# A fitted model's guesses for possibly hypothetical materials

Compound & Space group & System & Method & Result \\
\hline
La$_{10}$S$_{19}$ & No. 86 & (001) slab & ML-RPBE & RPBE adsorption energy of H 0.57 eV \\
AlMnPd$_{5}$Pt$_{9}$ & No. 160 & (0001) slab & ML-DFT-r2SCAN & E$_{ads}$ of COOH (r2SCAN) -1.01 eV \\